Approximate values: calculated results with some random noise added.

For the migration barrier (along [0 0 1]) for diffusion of the W<sub>Ge</sub>-V<sub>Ge</sub> complex in rutile germanium dioxide (P4<sub>2</sub>/mnm, No. 136, -2 charge state), the approximate HSE06 value is 5.1 eV.
In approximate r2SCAN with HSE06 band edges, the hole barrier associated with SiGe(110) covered by NbO (remark: this method failed its lab check) is 0.39 eV.
Approximate HSE06 predicts the transition level above valence band (0/-4) for a Ti vacancy (VTi) in anatase (titanium dioxide) (remark: the host may rearrange around v_Ti(0)) to be about 2.10 eV.
The valence offset (film less substrate) obtained with approximate r2SCAN+rVV10 with HSE06 band edges for tetragonal InGaSb<sub>2</sub>(100) [zincblende (110)]/cubic La<sub>2</sub>O<sub>3</sub>(110) is 2.48 eV.
In the approximate r2SCAN+rVV10 with HSE06 band edges description of I-4 ZnAl2Te4(100) on Cmc21 Sr2Nb2O7(010), the conduction offset (film less substrate) is -1.0 eV.
Based on approximate r2SCAN+rVV10 with HSE06 band edges, the conduction offset (film less substrate) for cubic Cu<sub>3</sub>TaS<sub>4</sub>(110)/zinc-blende BeTe(110) is estimated at about -0.67 eV.
[approximate HSE06] The metastable transition level below conduction band (+1/0) for a S–O defect pair (SP–OP) in zinc-blende gallium phosphide (F-43m, No. 216) (remark: the host may rearrange around O_P–S_P(0)) is 1.44 eV.
With exchange and correlation described by approximate r2SCAN+rVV10 with HSE06 band edges, the electron barrier from the lower sheet into the upper for a CaFI/BiI<sub>3</sub> heterobilayer is about 2.25 eV.
The approximate LDA (Quantum ESPRESSO, on a learned potential's structure) segregation energy per defect for a Σ27(115) grain boundary in Ir with P in hole 1 is -2.35 eV.
With exchange and correlation described by approximate HSE06 + SOC, the segregation energy from the bulk for sample 2 of the contact of amorphous Pt<sub>0.50</sub>Si<sub>0.50</sub> on silicon with Si replaced by Al at plane 2, site 4 (4 Si neighbours) is -0.77 eV.
The approximate r2SCAN+rVV10 with HSE06 band edges value of the electron barrier from the lower sheet into the upper for BiOI on SnSe2 is about 0.19 eV.
Note on Se replacing Ge or Si at the interface between Si<sub>0.75</sub>Ge<sub>0.25</sub> and the Si(001) substrate (sheet concentration of 1.69×10¹⁴ atoms/cm²) (remark: the alloy is an ordered stand-in): segregation energy (from the interior of Si0.75Ge0.25) with approximate r2SCAN is 0.07 eV.
The approximate r2SCAN number for the activation energy of diffusion of diffusion of the Cr<sub>Ti</sub>-V<sub>Ti</sub> complex in hcp titanium (P6<sub>3</sub>/mmc, No. 194) is 3.06 eV.
The approximate r2SCAN value of the lowest energy found relative to the nearest pair (charge +3, 4.56 Å apart) for Cl on O's site next to a vacancy of O in wurtzite ZnO (P63mc) is about -0.23 eV.
For cubic GeTe(100) on a cubic InSb(100) substrate, approximate r2SCAN+rVV10 gives the work of separation as 1.27 J/m².
We consider Hf on Al's site next to interstitial H in alpha-Al2O3 (R-3c), for which the approximate HSE06 transition level above valence band (+2/0) is 4.23 eV.
With approximate r2SCAN, the upper bound on the migration barrier (in all three dimensions) for C hopping between interstitial positions in bixbyite yttrium oxide (Ia-3, No. 206, -2 charge state) is 1.99 eV.
For a system consisting of a MoTeS/HfS<sub>2</sub> heterobilayer (remark: this method failed a lab check: barrier for holes), the approximate r2SCAN+rVV10 with HSE06 band edges hole barrier from the lower sheet into the upper is -1.35 eV.
